Estimated by a model fitted to DFT

diamond cubic Si [Fd-3m], extra F atom between lattice sites with an extra N atom between lattice sites as its nearest neighbour | estimated HSE06 | binding energy at E_F = the valence band's top: 0.79 eV
monoclinic HfO2 [P21/c], Mg_Hf-Ni_i complex | surrogate HSE06 | complex binding energy for total charge -2: 0.77 eV
monoclinic ZrO2, zirconium interstitial beside antimony replacing a zirconium atom | estimated HSE06 | binding energy (attraction positive) for Sb_Zr(-1) + Zr_i(0) → Sb_Zr–Zr_i(-1): 0.96 eV
4H-SiC, nearest-neighbour configuration of As substituting for C and substitutional S on the C site | ML-predicted HSE06 | fixed-charge binding energy (q = 0): -0.01 eV
zinc-blende GaAs, Mn_i defect in the first coordination shell of substitutional Ti on the Ga site | ML-estimated HSE06 | binding energy for E_F pinned at the conduction band's bottom: 0.47 eV